These notes report only estimates from a machine-learned model of what the named methods would give, not calculations or measurements. Some random noise has been added.

For the neutral-interstitial binding energy for an extra Fe atom between lattice sites added to a vacancy with two Mg on neighbouring lattice sites in germanium, the ML-HSE06 value is 2.03 eV.
Property: best-site segregation energy; system: the Co interstitial in the interfacial region of EuSi2/Si(110) (remark: an idealized interface); ML-r2SCAN value: about -2.4 eV.
We consider the Re(0001)/TiO2(101) (rutile structure) boundary decorated with H at a coverage of 0.20 ML (remark: not checked against measurements), for which the ML-r2SCAN relaxed film-substrate work of separation is 1.3 J/m².
For a single Na interstitial at the VGe2/Si(110) interface (remark: an idealized interface), the segregation energy per atom (most stable interface position minus a position inside the semiconductor) at the ML-r2SCAN level of theory is -2.1 eV.
The ML-r2SCAN+rVV10 data give the film-substrate work of separation (including relaxation, with the impurity remaining on the surface where it is more stable) for a film of NiAl(110) on Ti2N(110) (anti-rutile structure) with H at a dose of 9.5e14 cm^-2 at the interface (remark: this method has passed no lab check, and failed one on pairs that react) as about 1.8 J/m².
Note that the ML-HSE06 defect binding energy (pair and separate parts all uncharged, positive means bound) for a defect pair in germanium with Sr on the Ge sublattice next to a substitutional Be atom is 1.5 eV.
The bulk-to-interface segregation energy obtained with ML-r2SCAN for the amorphous La2O3/Ge(001) interface with substitutional Se on the Ge site (remark: an idealized interface; a learned potential made the glass) is about -1.62 eV.
Going by ML-HSE06, the defect binding energy (pair and separate parts all uncharged, positive means bound) for a pair of adjacent defects in germanium comprising an extra S atom between lattice sites and Ag at a site normally held by Ge should be 0.45 eV.
When CuPd(110) deposited over H at 0.88 monolayer coverage on GeO2(110) (rutile structure) (remark: not checked against measurements) is treated with ML-r2SCAN, the work of separation is about 0.4 J/m2.
For reference, the ML-HSE06 cumulative binding energy for the SeInV cluster in Si (remark: all defects neutral) is 5.01 eV.
For Ag(111) in contact with anti-rutile-type Ti2N(101) across an interface containing F impurities at 4.4e14 cm⁻² (remark: this method has passed no lab check, and failed one on pairs that react), the work of separation (relaxed separated slabs minus the joined interface, per unit area, with the impurity on its preferred side) at the ML-r2SCAN+rVV10 level of theory is 1.1 J/m².
We consider the Ca(111)/FeB-type TiSi(210) interface after the addition of F at 12.4 atoms per nm² (remark: this method has passed no lab check, and failed one on pairs that react), for which the ML-r2SCAN+rVV10 separation energy per unit area (after relaxation, impurity kept on the side that minimizes the energy) is 1.33 J/m².
